Machine-learning estimates, not calculations

| Formula | Method | Remark | Ideal work of separation [J/m^2] |
|---|---|---|---|
| ZrW2(110) on BiAlO3(11-20) | surrogate r²SCAN+rVV10 | this method failed a lab check: work of separation | 4.41 |
| NbTe2(10-1) on Hf2N2S(01-11) | surrogate r²SCAN+rVV10 | this method failed a lab check: work of separation | 0.77 |
| Ti2AlN(10-10) on MoP2(010) | surrogate r²SCAN+rVV10 | - | 1.85 |
| Ag(110) on Mo3B2(201) | surrogate r²SCAN+rVV10 | - | 2.47 |
| Cd(0001) deposited on Zr-ended SrZrO3(101) (orthorhombic perovskite structure) | surrogate r²SCAN+rVV10 | this method failed a lab check: a work of adhesion's change between two substrates | 0.64 |
| LaRh(001) on Cu3NbSe4(110) | surrogate r²SCAN+rVV10 | this method failed a lab check: work of separation | 1.88 |
| TmOI(001) on KH(110) | surrogate r²SCAN+rVV10 | - | 0.19 |
| La(111) deposited on Si-ended W5Si3(110) (W5Si3 structure) | surrogate r²SCAN+rVV10 | this method has passed no lab check, and failed one on pairs that react | 2.72 |